Calculated results with some random noise added

We ran approximate HSE06 on La replacing a Hf atom next to Zr on the Hf site in monoclinic HfO2 (P21/c) and found that its transition level above valence band (0/-1) is 0.66 eV.

We ran approximate HSE06 on a complex of F replacing an O atom and La in place of one Sr atom in tetragonal SrTiO3 (remark: sensitive to the host's soft mode; the perfect host can distort, which the reference lacks) and found that its pair binding energy at total charge +2 is 0.05 eV.

When Cl on C's site next to a vacancy of Si in 4H-SiC is calculated with approximate HSE06, the ε(0/-1) referenced to the valence band edge is 1.74 eV.

When a V_Si vacancy beside N in place of one Si atom in silicon is calculated with approximate HSE06, the stabilization energy of the pair in N_Si(0) + v_Si(-1) → N_Si–v_Si(-1) is 2.22 eV.